Surrogate-model predictions

compound; space group; system; functional; remark; -4/-5 transition level relative to the CBM (downward) [eV]
HfZrO4; Pc; Fe substituting for Hf with the La_Hf substitutional defect as its nearest neighbour, an ordered alloy; estimated HSE06; shallow levels aren't counted; 0.06